Estimates for ideal, clean interfaces

[surrogate r2SCAN+rVV10] Rh (001) on top of Al-terminated Ti3AlC2 (0001) (remark: this method has passed no lab check, and failed one on pairs that react): interfacial cleavage energy = 5.6 J/m²
[surrogate r2SCAN+rVV10] Pmmn CuTe(001) on I4/mmm Ba2PbO4(001) (remark: this method failed a lab check: work of separation): work of separation (WoS) = 0.3 J/m²
[surrogate r2SCAN+rVV10] CoAl (110) [Pm-3m] covered by Hf3AlN (001) [Cmcm]: work of separation (WoS) = 3.5 J/m²
[surrogate r2SCAN+rVV10] Pb2ZrTiO6 (100) [I4mm] [perovskite (110)] covered by Cr5B3 (101) [I4/mcm] (remark: this method failed a lab check: work of separation): work of separation (WoS) = 3 J/m²
[surrogate r2SCAN+rVV10] P4/nmm AcOBr(001) on Pm-3m KMgF3(100): work of separation (WoS) = 0.3 J/m²
[surrogate r2SCAN+rVV10] SrMg2Sb2 (0001) [P-3m1] covered by TaB (010) [Cmcm] (remark: this method failed a lab check: work of separation): work of separation (WoS) = 2.2 J/m²
[surrogate r2SCAN+rVV10] CrB (010) [Cmcm] covered by HgIn (11-20) [R-3m]: work of separation (WoS) = 2.6 J/m²
[surrogate r2SCAN+rVV10] P6/mmm VB2(10-12) on R32 Ni3S2(21-31): work of separation (WoS) = 2.5 J/m²
[surrogate r2SCAN+rVV10] ZnF2 (100) [P42/mnm] covered by TiTe2 (0001) [P-3m1] (remark: this method failed a lab check: work of separation): work of separation (WoS) = 0.3 J/m²
[surrogate r2SCAN+rVV10] MgI2 (0001) [P-3m1] covered by W (111) [Pm-3n] (remark: this method failed a lab check: work of separation): work of separation (WoS) = 0.8 J/m²
[surrogate r2SCAN+rVV10] CoPt (001) [P4/mmm] covered by Nb4N5 (001) [I4/m]: work of separation (WoS) = 2.7 J/m²
[surrogate r2SCAN+rVV10] Ir (111) [Fm-3m] covered by NbN (10-11) [P-6m2]: work of separation (WoS) = 4.8 J/m²
[surrogate r2SCAN+rVV10] R-3c LaCuO3(01-12) on Fm-3m Ag(100): work of separation (WoS) = 2.2 J/m²
[surrogate r2SCAN+rVV10] MoC (11-20) [P-6m2] covered by FeNi (101) [P4/mmm]: work of separation (WoS) = 4.3 J/m²
[surrogate r2SCAN+rVV10] Na2Se (110) [Fm-3m] covered by MoO2 (001) [P42/mnm] (remark: this method failed a lab check: work of separation): work of separation (WoS) = 1 J/m²
[surrogate r2SCAN+rVV10] PrMg2 (100) [Fd-3m] covered by Cu3Au (100) [Pm-3m]: work of separation (WoS) = 2.7 J/m²